Surrogate-model predictions

estimated HSE06 hybrid DFT predicts that C on O's site next to interstitial Cr in rutile TiO2 (P42/mnm) has a binding energy (positive if they attract) (C_O(-2) + Cr_i(0) → C_O–Cr_i(-2)) of 0.54 eV.
ML-HSE06 hybrid DFT predicts that Ag on B's site next to Al on B's site in h-BN (P63/mmc) has a binding energy (positive if they attract) (Ag_B(+1) + Al_B(0) → Ag_B–Al_B(+1)) of 0.76 eV.
ML-HSE06 hybrid DFT predicts that a nearest-neighbor Zr_Al–Cd_Al pair in wurtzite AlN (P6₃mc, no. 186) has a binding energy (positive if they attract) (Cd_Al(-1) + Zr_Al(0) → Cd_Al–Zr_Al(-1)) of 0.2 eV.
estimated HSE06 hybrid DFT gives a nearest-neighbor F_As–Cl_As pair in B3 AlAs a binding energy (positive if they attract) (Cl_As(+2) + F_As(+2) → Cl_As–F_As(+4)) of -0.84 eV.
estimated HSE06 hybrid DFT gives a nearest-neighbor Zr_Hf–Nb_Hf pair in monoclinic HfO₂ a binding energy (positive if they attract) (between neutral defects) of 0 eV.
ML-predicted HSE06 hybrid DFT gives a nearest-neighbor Se_N–Re_Ga pair in wurtzite GaN (P6₃mc, no. 186) a binding energy (positive if they attract) (between neutral defects) of 1.22 eV.
ML-HSE06 hybrid DFT predicts that a nearest-neighbor Mn_Hf–Ga_Hf pair in ordered Hf₀.₅Zr₀.₅O₂ (Pc, no. 7) (alloy in an ordered configuration) has a binding energy (positive if they attract) (Ga_Hf(+1) + Mn_Hf(+2) → Ga_Hf–Mn_Hf(+3)) of 0.25 eV.
ML-HSE06 hybrid DFT gives a nearest-neighbor Sr_Si–B_Si pair in alpha-quartz SiO₂ (P3₂21, no. 154) a binding energy (positive if they attract) (between neutral defects) of 2.49 eV.